{"compound": "hexagonal Na2Hf4O9", "space_group": "P63/m", "method": "ML-DFT (r2SCAN)", "electronic permittivity": 3.59}
{"compound": "tetragonal Li3UO4", "space_group": "I4/mmm", "method": "ML-r2SCAN+U and HSE06", "electronic permittivity": 3.76}
{"compound": "Ca2Cd2Ni3O10", "space_group": "P21/c", "method": "ML-hybrid DFT (HSE06)", "electronic permittivity": 6.79}
{"compound": "ZnInAlTeSe3", "space_group": "P1", "method": "ML-hybrid DFT (HSE06)", "electronic permittivity": 6.53}
{"compound": "monoclinic Zn4Sn2PoTeSe9", "space_group": "Pm", "method": "ML-DFT (r2SCAN)", "electronic permittivity by r2SCAN": 8.4}
{"compound": "rhombohedral Lu3AsP5S12", "space_group": "R3m", "method": "ML-r2SCAN and r2SCAN+rVV10", "electronic permittivity": 6.03}
{"compound": "cubic K3YS3", "space_group": "P213", "method": "ML-hybrid DFT (HSE06)", "electronic permittivity": 3.46}
{"compound": "NaY2AgSe4", "space_group": "Cmcm", "method": "ML-DFT (r2SCAN)", "electronic permittivity by r2SCAN": 6.54}
{"compound": "tetragonal Li2SrGeS4", "space_group": "I-42m", "method": "ML-r2SCAN and HSE06", "electronic permittivity": 4.45}
{"compound": "orthorhombic Cr3BO6", "space_group": "Pnma", "method": "ML-hybrid DFT (HSE06)", "electronic permittivity": 4.52}
{"compound": "triclinic Sr3Fe2TiO8", "space_group": "P-1", "method": "ML-r2SCAN+U and HSE06", "electronic permittivity": 4.54}
{"compound": "orthorhombic Sr3Mn2Al2O10", "space_group": "Cmc21", "method": "ML-hybrid DFT (HSE06)", "electronic permittivity": 4.11}
{"compound": "LiGa2AsSe2", "space_group": "I-4m2", "method": "ML-r2SCAN and PBEsol+U", "electronic permittivity": 7.67}
{"compound": "wurtzite-derived Mg2PN3", "method": "ML-hybrid DFT (HSE06)", "electronic permittivity": 3.98}
{"compound": "ZnSi4N6", "space_group": "Ia-3d", "method": "ML-DFT (r2SCAN)", "electronic permittivity": 4.38}
{"compound": "Zn4Te3Se", "space_group": "R3m", "method": "ML-r2SCAN and r2SCAN+rVV10", "electronic permittivity": 7.41}
{"compound": "tetragonal Rb4RhO4", "space_group": "I4/m", "method": "ML-DFT (r2SCAN)", "electronic permittivity": 3.76}
{"compound": "triclinic YSb3PAu3S10", "space_group": "P-1", "method": "ML-r2SCAN and r2SCAN+rVV10", "electronic permittivity": 8.2}
{"compound": "monoclinic Ga5Co2Ag3Se5O25", "space_group": "C2/c", "method": "ML-DFT (r2SCAN)", "electronic permittivity": 3.85}
{"compound": "tetragonal NaGeO2F", "space_group": "I4/mcm", "method": "ML-DFT (r2SCAN)", "electronic permittivity by r2SCAN": 3.02}
{"compound": "trigonal Rb2TeSe3", "space_group": "P3", "method": "ML-hybrid DFT (HSE06)", "electronic permittivity": 4.29}
{"compound": "trigonal BaGa4O7", "space_group": "P-31c", "method": "ML-DFT (r2SCAN)", "electronic permittivity": 3.51}
{"compound": "Li2NiAlF7", "space_group": "Imma", "method": "ML-r2SCAN+U and HSE06", "electronic permittivity": 1.99}
{"compound": "Cu3TiO4", "space_group": "C2/m", "method": "ML-DFT (r2SCAN)", "electronic permittivity by r2SCAN": 7.23}
{"compound": "monoclinic SnSi2O6", "space_group": "C2/m", "method": "ML-r2SCAN+U and HSE06", "electronic permittivity": 3.02}
{"compound": "low-temperature Cu7PS6", "method": "ML-hybrid DFT (HSE06)", "electronic permittivity": 7.40}
{"compound": "trigonal CaMg5As4", "space_group": "P-3m1", "method": "ML-hybrid DFT (HSE06)", "electronic permittivity": 8.3}
{"compound": "monoclinic K3Mo2Cl9", "space_group": "P21", "method": "ML-r2SCAN+U+rVV10 and HSE06", "electronic permittivity": 2.97}
{"compound": "tetragonal Hf2TiO6", "space_group": "P42/mnm", "method": "ML-DFT (r2SCAN)", "electronic permittivity": 5.11}
{"compound": "tetragonal Cs3Mg2F7", "space_group": "I4/mmm", "method": "ML-DFT (r2SCAN)", "electronic permittivity": 2.26}
{"compound": "orthorhombic TlIn3Al8As12", "space_group": "Cmce", "method": "ML-DFT (r2SCAN)", "electronic permittivity by r2SCAN": 9.8}
{"compound": "rhombohedral MgMnF6", "space_group": "R-3", "method": "ML-r2SCAN+U and HSE06", "electronic permittivity": 2.41}